Estimates for ideal, clean interfaces

With ML-estimated r2SCAN+rVV10, we obtain for Pca21 ZrO2(100) on P42/mcm AgTaF6(001) an interfacial work of separation of 0.9 J m⁻². With ML-estimated r2SCAN+rVV10, we obtain for tetragonal Hf2Si(101) on a hexagonal Mo2GaC(0001) substrate an interfacial work of separation of 4.6 J m⁻². With ML-estimated r2SCAN+rVV10, we obtain for fluorite-type PtIn2(111) on a 1T-PdTe2(0001) substrate an interfacial work of separation of 1.1 J m⁻². Calculations on cubic MgAu(100) on a hexagonal WS2(0001) substrate with ML-estimated r2SCAN+rVV10 (remark: this method failed a lab check: work of separation) yield an interfacial work of separation of 1 J m⁻². Calculations on cubic La(110) on an orthorhombic BaPd(010) substrate with ML-estimated r2SCAN+rVV10 yield an interfacial work of separation of 1.1 J m⁻². Calculations on the SrO-terminated SrTiO3(001)–Ca(001) interface with ML-estimated r2SCAN+rVV10 (remark: this method failed a lab check: a work of adhesion's change between two substrates) yield an interfacial work of separation of 0.6 J m⁻². Calculations on cubic Ag3PO4(110) on a zinc-blende ZnTe(110) substrate with ML-estimated r2SCAN+rVV10 yield an interfacial work of separation of 0.8 J m⁻². Calculations on cubic NdSe(100) on a rhombohedral PrAlO3(01-12) substrate with ML-estimated r2SCAN+rVV10 (remark: this method failed a lab check: work of separation) yield an interfacial work of separation of 1.2 J m⁻². With ML-estimated r2SCAN+rVV10, we obtain for Pm-3m YZn(110) on Pm-3m ScPt(110) an interfacial work of separation of 2.3 J m⁻². With ML-estimated r2SCAN+rVV10, we obtain for rock-salt InTe(100) on a scheelite-type HfGeO4(001) substrate (remark: this method failed a lab check: work of separation) an interfacial work of separation of 0.4 J m⁻². Calculations on tetragonal WSi2(110) on a CsCl-type TmTl(111) substrate with ML-estimated r2SCAN+rVV10 yield an interfacial work of separation of 2.6 J m⁻². Calculations on cubic HfC(100) on a TiSi2(010) [Cmcm] substrate with ML-estimated r2SCAN+rVV10 yield an interfacial work of separation of 2.7 J m⁻². Calculations on hexagonal Sr(0001) on an orthorhombic Pd2B(010) substrate with ML-estimated r2SCAN+rVV10 yield an interfacial work of separation of 2.3 J m⁻². With ML-estimated r2SCAN+rVV10, we obtain for β-WP2(021) on a cubic MgPd(111) substrate an interfacial work of separation of 2.4 J m⁻². With ML-estimated r2SCAN+rVV10, we obtain for tetragonal HfSiS(001) on a cubic SrMg(110) substrate an interfacial work of separation of 1 J m⁻². With ML-estimated r2SCAN+rVV10, we obtain for cubic GeTe(100) on a SiC(110) [F-43m] substrate an interfacial work of separation of 1.6 J m⁻².